- VS2/1L PtSe2 contact: ML-r2SCAN+rVV10 with HSE06 band edges (remark: this method failed a lab check) Schottky barrier height for electrons 1.23 eV